# Machine-learning estimates (not simulated directly)

- Zr<sub>3</sub>Sc<sub>3</sub>Au<sub>2</sub>C<sub>2</sub> (Fmmm, No. 69): ML-r2SCAN meta-GGA room-temperature resistivity 94 μΩ-cm
- La<sub>2</sub>Pt<sub>15</sub>Ag<sub>2</sub> (R-3m, No. 166): ML-DFT (PBEsol) room-temperature resistivity 45 μΩ-cm
- La<sub>6</sub>CoRu<sub>3</sub>Rh<sub>2</sub> (I4/mmm, No. 139): ML-r2SCAN meta-GGA room-temperature resistivity 25 μΩ-cm
- La<sub>2</sub>Ni<sub>2</sub>Ge (Immm, No. 71): ML-r2SCAN meta-GGA room-temperature resistivity 88 μΩ-cm
- Mo<sub>3</sub>Co<sub>2</sub>C (P4<sub>1</sub>32, No. 213): ML-DFT (PBEsol) room-temperature resistivity 130 μΩ-cm
- V4GeC3 (P63/mmc): ML-r2SCAN meta-GGA room-temperature resistivity 42 μΩ-cm
- NaSc₄Al₃Ge₃ (C2): ML-r2SCAN meta-GGA room-temperature resistivity 67 μΩ-cm
- La<sub>2</sub>GePRuN<sub>2</sub> (P1, No. 1): ML-r2SCAN meta-GGA room-temperature resistivity 77 μΩ-cm
- Ni<sub>5</sub>GeSi (P4/mmm, No. 123): ML-r2SCAN meta-GGA room-temperature resistivity 16 μΩ-cm
- PdSb (Pnma, No. 62): ML-r2SCAN meta-GGA room-temperature resistivity 20 μΩ-cm
- Ag<sub>4</sub>Ir<sub>4</sub>O<sub>13</sub> (F-43m, No. 216): ML-DFT (PBEsol) room-temperature resistivity 122 μΩ-cm
- NdW<sub>2</sub>Si<sub>2</sub> (I4/mmm, No. 139): ML-r2SCAN meta-GGA room-temperature resistivity 25 μΩ-cm
- PdPtAu (Immm, No. 71): ML-PBEsol + SOC room-temperature resistivity 12 μΩ-cm
- La2In3Ni8Ru4 (P42/mmc): ML-DFT (PBEsol) room-temperature resistivity 68 μΩ-cm
- LaWN3 (P4mm): ML-r2SCAN meta-GGA room-temperature resistivity 55 μΩ-cm
- YPdIn (P-62m, No. 189): ML-r2SCAN meta-GGA room-temperature resistivity 51 μΩ-cm
- Hf<sub>3</sub>Ti<sub>3</sub>Ge<sub>2</sub>N<sub>2</sub> (Pm-3m, No. 221): ML-r2SCAN meta-GGA room-temperature resistivity 75 μΩ-cm
- CaYbFe5P13 (P4mm): ML-r2SCAN meta-GGA room-temperature resistivity 71 μΩ-cm
- LaIr<sub>3</sub> (R-3m, No. 166): ML-r2SCAN meta-GGA room-temperature resistivity 140 μΩ-cm
- BaNi<sub>3</sub>P<sub>3</sub> (Pm-3n, No. 223): ML-DFT (PBEsol) room-temperature resistivity 43 μΩ-cm
- YZr<sub>4</sub>Co<sub>4</sub> (I4/m, No. 87): ML-r2SCAN meta-GGA room-temperature resistivity 52 μΩ-cm
- BaFe<sub>2</sub>Al<sub>9</sub> (P6/mmm, No. 191): ML-r2SCAN meta-GGA room-temperature resistivity 48 μΩ-cm
- Zr<sub>27</sub>C<sub>26</sub> (Fm-3m, No. 225): ML-r2SCAN meta-GGA room-temperature resistivity 29 μΩ-cm
- Ba<sub>4</sub>InGe<sub>3</sub> (Pmm2, No. 25): ML-r2SCAN meta-GGA room-temperature resistivity 116 μΩ-cm